{"formula": "Ti3P2NO12F3", "sg": "C2/c", "xc": "ML-HSE06", "refractive index": 1.79}
{"formula": "CoNi6Cu2", "sg": "I4/mmm", "xc": "ML-r2SCAN", "highest plasma frequency [eV]": 6.10}
{"formula": "SnGeSiS6", "sg": "P21", "xc": "ML-r2SCAN", "strongest infrared line [cm-1]": 485}
{"formula": "InPr3O6", "sg": "R-3", "xc": "ML-r2SCAN shifted to the HSE06 gap", "efficiency of an ideal solar cell 0.5 μm thick by direct absorption [%]": 0.0}
{"formula": "Lu2Ga", "sg": "P63/mmc", "case": "(11-20) surface", "xc": "ML-r2SCAN", "tensile surface stress averaged over directions [N/m]": 1.32}
{"formula": "ordered AlAs0.5P0.5", "sg": "P-4m2", "case": "P on the Al site, at the chemical potential limit most favorable to the defect", "xc": "ML-r2SCAN+rVV10 with HSE06 band edges", "remark": "further charges may be stable", "formation energy with Fermi level at valence band top (charge +2) [eV]": -0.10}
{"formula": "ZrPdSi", "sg": "P-62m", "xc": "ML-r2SCAN", "resistivity times mean free path along worst axis [×10⁻¹⁶ Ω m²]": 69}
{"formula": "Fm-3m Ni(111) on P4/nmm ZrSiSe(001)", "xc": "ML-r2SCAN+rVV10", "shortest distance across [Å]": 2.28}
{"formula": "BiHf3S2", "sg": "P-62m", "xc": "ML-r2SCAN", "Young's modulus [GPa]": 146}
{"formula": "CaU3O10", "sg": "P-4", "xc": "ML-r2SCAN+U and HSE06", "ionic permittivity": 15.9}
{"formula": "LiLa2SbS5", "sg": "Pnma", "xc": "ML-r2SCAN", "net moment [μB per atom]": 0.000}
{"formula": "Ti5Al3Ni5Sb2Ir5", "sg": "Pc", "xc": "ML-r2SCAN", "vibrational free energy (100 K) [meV/atom]": 34.6}
{"formula": "Pa3Rh3Sb4", "sg": "I-43d", "case": "Sn atom occupying a Sb lattice site, at the chemical potential limit most favorable to the defect", "xc": "ML-r2SCAN with HSE06 band edges", "remark": "further charges may be stable", "formation energy with Fermi level at valence band top (charge 0) [eV]": 0.49}
{"formula": "Gd7InNb8O32", "sg": "C2", "case": "absolute temperature 300 K", "xc": "ML-r2SCAN", "heat capacity weighted anharmonic linewidth percent of frequency": 2.89}
{"formula": "RuTe7Se32", "sg": "P1", "case": "Dy on Ru's site", "xc": "ML-HSE06", "remark": "further charges may be stable; 4f levels left out", "transition level below conduction band (+1/0) [eV]": 0.77}
{"formula": "Nb3Fe(GeO4)6", "sg": "P1", "xc": "ML-r2SCAN+U", "Debye temperature [K]": 413}
{"formula": "Mn6SSn", "sg": "P-6m2", "xc": "ML-r2SCAN", "lead of parallel spins over the best other order [meV per magnetic atom]": -92}
{"formula": "Ca2AlMoO6", "sg": "I4/mmm", "xc": "ML-r2SCAN+U", "largest spin moment within a sphere [μB]": 0.47}
{"formula": "Pt2Pd5Cu", "sg": "I4/mmm", "xc": "ML-r2SCAN", "lowest plasma frequency [eV]": 5.16}
{"formula": "GdNiSc5O10", "sg": "P21", "xc": "ML-r2SCAN+U", "gap slope with pressure [meV/GPa]": 0}
{"formula": "ZnGaInTe4", "sg": "I-4", "xc": "ML-r2SCAN+rVV10 and r2SCAN", "strongest infrared line [cm-1]": 188}
{"formula": "Nd2ZnSnS6", "sg": "P21/c", "xc": "ML-r2SCAN", "mean phonon frequency [cm-1]": 184}
{"formula": "CuMnTe2", "sg": "P-4m2", "xc": "ML-r2SCAN+rVV10", "longitudinal sound speed [km/s]": 3.26}
{"formula": "NaPrS2", "sg": "R-3m", "xc": "ML-r2SCAN+rVV10", "vibrational free energy (100 K) [meV/atom]": 27.5}